Machine-learning estimates, not calculations

Ir<sub>4</sub>Si<sub>5</sub>(001) deposited on Pd<sub>2</sub>Si(11-21) by ML-predicted r²SCAN+rVV10 → work of separation (WoS) 2.9 J m-2
SrS<sub>2</sub>(112) deposited on MgMoN<sub>2</sub>(10-12) by ML-predicted r²SCAN+rVV10 → work of separation (WoS) 1.2 J m-2
Cr<sub>5</sub>B<sub>3</sub>(112) deposited on CrO<sub>2</sub>(110) by ML-predicted r²SCAN+rVV10 → work of separation (WoS) 3.4 J m-2
TaB(010) deposited on TiNb<sub>3</sub>O<sub>6</sub>(10-11) by ML-predicted r²SCAN+rVV10 (remark: this method failed a lab check: work of separation) → work of separation (WoS) 2.4 J m-2
ErNiSb(110) deposited on CsAu(110) by ML-predicted r²SCAN+rVV10 → work of separation (WoS) 1.2 J m-2
NiAl(110) deposited on NaYS<sub>2</sub>(10-14) by ML-predicted r²SCAN+rVV10 (remark: this method failed a lab check: work of separation) → work of separation (WoS) 0.8 J m-2
KF(100) deposited on CaWO<sub>4</sub>(001) by ML-predicted r²SCAN+rVV10 → work of separation (WoS) 0.6 J m-2
K(110) deposited on PtSn(10-10) by ML-predicted r²SCAN+rVV10 → work of separation (WoS) 1.2 J m-2
V<sub>3</sub>S(110) deposited on Tb(0001) by ML-predicted r²SCAN+rVV10 → work of separation (WoS) 2.9 J m-2
RbHoS<sub>2</sub>(10-14) deposited on Na<sub>3</sub>OCl(110) by ML-predicted r²SCAN+rVV10 → work of separation (WoS) 0.6 J m-2
VFeSb(100) deposited on Sr<sub>3</sub>P<sub>4</sub>(110) by ML-predicted r²SCAN+rVV10 → work of separation (WoS) 1.8 J m-2
Pd<sub>7</sub>Se<sub>4</sub>(100) deposited on ZnGa<sub>2</sub>S<sub>4</sub>(100) by ML-predicted r²SCAN+rVV10 (remark: this method failed a lab check: work of separation) → work of separation (WoS) 1.2 J m-2
I4/mcm TiSb2(110) on I4/mcm Hf2Si(001) by ML-predicted r²SCAN+rVV10 → work of separation (WoS) 2.9 J m-2
Co<sub>2</sub>MnSi(110) deposited on Au(111) by ML-predicted r²SCAN+rVV10 → work of separation (WoS) 2.8 J m-2
SiC(110) (F-43m) deposited on Ag<sub>3</sub>PSe<sub>4</sub>(010) by ML-predicted r²SCAN+rVV10 → work of separation (WoS) 1.2 J m-2
LaMg<sub>3</sub>(100) deposited on GdScO<sub>3</sub>(100) by ML-predicted r²SCAN+rVV10 (remark: this method failed a lab check: work of separation) → work of separation (WoS) 1.5 J m-2